Zn₆Cu₅Ni [Cmmm]; ML-r2SCAN; plasma frequency 8.11 eV
Ga₈MnCa₂ [P4/mmm]; ML-r2SCAN; plasma frequency 4.32 eV
AlY₃O₂ [Immm]; ML-r2SCAN+rVV10; plasma frequency 2.51 eV
Pb₂₄La₄Rb₃K [Pm]; ML-r2SCAN, from the Fermi surface; mean plasma frequency 2.67 eV
La2InAl [Amm2]; ML-r2SCAN; plasma frequency 2.36 eV
Al₂PdMg [Cmcm]; ML-r2SCAN; plasma frequency 6.10 eV
GaPdRh₂Sc₄ [R3̄m]; ML-r2SCAN; plasma frequency 4.69 eV
Ag₇MgGe₄ [C2/m]; ML-r2SCAN; plasma frequency 5.11 eV
AgPt₃La₃ [Cmcm]; ML-r2SCAN; plasma frequency 2.98 eV
Sr₂Al₂Si₄NiIr [I4̄m2]; ML-r2SCAN; plasma frequency 3.85 eV
Ti2Pd9Bi [P63/mcm]; ML-r2SCAN; plasma frequency 2.42 eV
InNd₂La₃ [P1̄]; ML-r2SCAN; plasma frequency 2.32 eV
La2Pt4PdSn3 [P-4m2]; ML-r2SCAN; plasma frequency 3.87 eV
Al₃Gd [R3̄m]; ML-r2SCAN; plasma frequency 3.19 eV
Pt₅AlTi₁₃Ta₁₂ [R3̄m]; ML-r2SCAN; plasma frequency 2.38 eV
Sn₄InZr₅YLa₅ [P6̄m2]; ML-r2SCAN; plasma frequency 2.01 eV
Al₆Si₄NiIr₅Pt₅ [Immm]; ML-r2SCAN; plasma frequency 3.91 eV
InTiPd₂ [P4/mmm]; ML-r2SCAN; plasma frequency 3.93 eV
Rh₃Ru₃Nb₅Y₂ [P6̄2m]; ML-r2SCAN; plasma frequency 2.87 eV
TiNb2Ir3 [Pmma]; ML-r2SCAN; plasma frequency 4.44 eV
Zn₄Mg₄S₅N [F4̄3m]; ML-r2SCAN; plasma frequency 2.30 eV
Au₁₅Pd₅Sn₃Sc₂Mg₃ [R3̄m]; ML-r2SCAN; plasma frequency 4.53 eV
V₂AlO₄ [I4₁/amd]; ML-r2SCAN+U; plasma frequency 1.37 eV
AuFe₉V₂Sc₂Mg [Imma]; ML-r2SCAN, from the Fermi surface; mean plasma frequency 2.82 eV
Ba4NiIr2 [C2/m]; ML-r2SCAN; plasma frequency 2.02 eV
Sn₅Mn₈ [Pnma]; ML-r2SCAN; plasma frequency 2.24 eV
AuSr₂Si₃ [I4₁22]; ML-r2SCAN; plasma frequency 1.96 eV
Mn₃P₄ [C2/m]; ML-r2SCAN; plasma frequency 2.55 eV
PaB₂C [Pmma]; ML-r2SCAN; plasma frequency 3.77 eV
VCoGe₂W₈ [I4̄m2]; ML-r2SCAN; plasma frequency 3.44 eV
Pt₂Mg₈Si [Immm]; ML-r2SCAN; plasma frequency 4.85 eV
AgVTi₂ [P4/mmm]; ML-r2SCAN; plasma frequency 3.16 eV